Estimated by a model fitted to DFT

PtAl(110)/Co2FeAl(110) interface; ML-predicted r2SCAN+rVV10; interfacial work of separation 3.5 J/m2
Fm-3m K2SnCl6(110) on R3m InSe(0001); ML-predicted r2SCAN+rVV10; interfacial work of separation 0.1 J/m2